Output of a DFT surrogate for real and hypothetical materials.

Crystal & Method & Remark & Effective work function (EWF) [eV] \\
\hline
crystalline Mo3Ti/a-ZrO2 interface, with 2 interfacial O atoms per nm² & ML-DFT (r2SCAN) & a learned potential made the glass; this method failed a lab check & 3.88 \\
V3Ir/a-SiO2 interface & ML-DFT (r2SCAN) & a learned potential made the glass; this method failed a lab check & 4.11 \\
WY/a-ZrO2 interface & ML-DFT (r2SCAN) & a learned potential made the glass; this method failed a lab check & 3.55 \\
crystalline V3HfC4/a-HfSiO4 interface, with 7 interfacial O atoms per nm² & ML-DFT (r2SCAN) & a learned potential made the glass; this method failed a lab check & 4.48 \\